Approximate values from a learned model (not first-principles results):

amorphous Ge34Ti20Te32Se14 by ML-r2SCAN (remark: a learned potential made the glass) → zero-frequency dielectric constant 24.1
a-(HfO2)0.728(ZnO)0.185(Al2O3)0.087 by ML-r²SCAN with HSE06's shift (remark: a learned potential made the glass; this method failed a lab check) → estimated optical band gap (Tauc) 5.32 eV
rhombohedral Y3Sc3TiN8 in #166 by ML-r2SCAN → shear modulus of elasticity 120 GPa
tetragonal Ra6Sn7S20 in #128 by ML-r²SCAN+rVV10 → B_0 35.8 GPa